Estimated by a model fitted to DFT

Vacancy-assisted diffusion of substitutional selenium on oxygen sites in monoclinic hafnium(IV) oxide in P2_1/c (neutral charge state) was studied in ML-predicted r2SCAN, where its migration barrier equals 3.2 eV.
Within surrogate HSE06, Ti on Ga's site next to interstitial Cu in zinc-blende GaAs in F-43m is found to have a binding energy (positive if they attract) (between neutral defects) of 0.29 eV.
The aluminum–iron complex (Al_{Ga}–Fe_{i}) in beta-gallium sesquioxide was studied in ML-HSE06, where its binding energy (positive if they attract) (Fermi level at mid-gap) equals -0.06 eV.
The cadmium–oxygen complex (Cd_{Ga}–O_{i}) in zinc-blende gallium monophosphide in F-43m was studied in surrogate HSE06, where its binding energy (positive if they attract) (between neutral defects) equals -0.04 eV.
Si on O's site next to interstitial H in wurtzite BeO in P63mc was studied in ML-estimated HSE06, where its binding energy (positive if they attract) (between neutral defects) equals 4.81 eV.
The titanium–zirconium complex (Ti_{B}–Zr_{B}) in h-boron nitride was studied in estimated HSE06 (remark: shallow levels aren't counted), where its transition level above valence band (+2/+1) equals 1.86 eV.
Within estimated HSE06, the yttrium–beryllium complex (Y_{Al}–Be_{i}) in α-aluminum(III) oxide in R-3c is found to have a binding energy (positive if they attract) (Y_Al(0) + Be_i(+2) → Y_Al–Be_i(+2)) of 0.23 eV.
Within ML-HSE06, the boron–lanthanum complex (B_{Mg}–La_{Mg}) in periclase (magnesium monoxide) (remark: shallow levels aren't counted) is found to have a transition level above valence band (-1/-3) of 6.4 eV.